According to ML-r2SCAN, the rhombohedral Sn3Ni7CrZn4 (01-12) surface (R-3m) has a surface energy γ of 1.35 J m⁻².
According to ML-r2SCAN, the (001) surface of V12ReOs3 (P2/m) has a surface energy γ of 3.34 J m⁻².
At the ML-r2SCAN level, the rhombohedral TaMg2LuO6 (01-12) surface (R-3) shows a surface energy γ of 1.34 J m⁻².
According to ML-r2SCAN+rVV10, the (021) surface of BaRuSi (Cmcm) has a surface energy γ of 0.84 J m⁻².